Estimates for ideal, clean interfaces

Calculations on P63/mmc Tb(0001) on I4/mcm W5Si3(100) with ML-r2SCAN+rVV10 yield a work of separation of 3.59 J/m².